Surrogate-model predictions

- P4/mbm YB4(100) on I4/mmm SnF4(001): ML-predicted r2SCAN+rVV10 (remark: this method failed a lab check: work of separation) work of separation 2.13 J/m²
- F-43m GaAs(110) on P21/m Bi2In4S9(100): ML-predicted r2SCAN+rVV10 work of separation 0.66 J/m²
- Pm-3m PrMg(100) on P6/mmm NbB2(0001): ML-predicted r2SCAN+rVV10 work of separation 3.77 J/m²
- I4/mmm Pt2Si(101) on Fd-3m MgCu2(100): ML-predicted r2SCAN+rVV10 work of separation 2.83 J/m²
- Fm-3m NbN(100) on P4/nmm PrOI(001): ML-predicted r2SCAN+rVV10 (remark: this method failed a lab check: work of separation) work of separation 0.36 J/m²
- Pmmn Ag3Sn(100) on Pnma SrCaGe(100): ML-predicted r2SCAN+rVV10 (remark: this method failed a lab check: work of separation) work of separation 1.11 J/m²
- P6/mmm ThNi2(10-10) on Fm-3m YP(100): ML-predicted r2SCAN+rVV10 work of separation 2.19 J/m²
- Fm-3m Al(100) on Cmc2_1 Sr2Nb2O7(010): ML-predicted r2SCAN+rVV10 (remark: this method failed a lab check: work of separation) work of separation 0.76 J/m²